Estimates, from a fitted model

For each compound: ML-estimated Young's modulus E [GPa]; ML-estimated volume per atom [Å³]; ML-estimated Debye temperature [K]; ML-estimated Vickers hardness H_V [GPa]
TiGaSb: 137 19.22 330 4.50
B2SiIr5: 257 12.03 305 12.5
BaSrCO3: 63 16.73 282 3.54
tetragonal Ca2LiCoP2 [P42/mnm, tetragonal]: 94 19.15 401 4.87
cubic SnNiO3 [Fd-3m, cubic]: 219 10.97 507 9.2
Mn0.9Ca0.1O: 144 11.45 502 5.6
ZnHfN2Sb2: 107 18.08 267 6.0
SnTe(H2C)2: 17.6 15.55 183 1.47
Ni0.95Zn0.05O: 226 9.15 590 6.2
MnSi0.95Ge0.05: 265 11.97 649 11.7
SnAu4Ni: 87 16.77 173 2.72
tetragonal Pr2MgSi2 [P4/mbm, tetragonal]: 119 23.8 351 5.1
hexagonal AlV2N [P63/mmc, hexagonal]: 286 11.55 665 6.9
Ni9Si4: 196 10.91 436 6.6
Ta0.97W0.03: 190 18.02 261 1.54
Pt3Rh: 216 14.68 277 0.79